formula & space group & case & method & remark & result \\
\hline
Fm-3m Pd(100) on Pnma GdScO3(110) & - & - & ML-r²SCAN+rVV10 & this method failed a lab check & ideal work of separation 1.56 J/m^2 \\
AlIrZn2 & Amm2 & - & ML-DFT (r2SCAN) & - & estimated bandgap energy 0.00 eV \\
Mg2Sc13 & P-1 & (010)-oriented surface & an ML model of the study of adsorption in HSE06+D4 (starting from r²SCAN's structures) & - & H adsorption energy (HSE06+D4) -1.32 eV \\
a-Ga0.8Ta0.2O1.7 on germanium & - & - & ML-r²SCAN with hybrid band edges & a learned potential made the glass; this method failed a lab check & electron injection barrier 1.05 eV \\
Ti2CuO5 & C2/c & neutral O vacancy, under oxygen-rich conditions & ML-DFT (r2SCAN) & - & formation energy 3.26 eV \\
bilayer LiC2N2H2S2Cl & - & - & ML-r²SCAN+rVV10 & this method failed a lab check & W_sep 0.290 J/m^2 \\
Al2ZnNaN3 & Pnc2 & N-site Ge & ML-hybrid DFT (HSE06) & further charges may be stable & (+1/0) CTL above the VBM 1.17 eV \\
amorphous Se53Ta39Ti8 oxide & - & - & ML-r²SCAN+rVV10 & a learned potential made the glass & density 5.54 g/cm3 \\
a-HfO2 with a Ni3Mn overlayer & - & - & ML-DFT (r2SCAN) & a learned potential made the glass & work of adhesion Wad for rigid separation 1.93 J/m^2 \\
a-Si-Mg-Ta-O (cation ratio Si:Mg:Ta = 35:33:32) & - & - & ML-hybrid DFT (HSE06) & a learned potential made the glass & estimated band gap (tail states included) 5.10 eV \\
AlMgCaPN4 & Pc & - & ML-DFT (r2SCAN) & - & CBM effective mass 0.47 m0 \\
Zr2AlNaN4 & Cmcm & - & ML-r²SCAN+rVV10 & - & CBM effective mass 0.57 m0 \\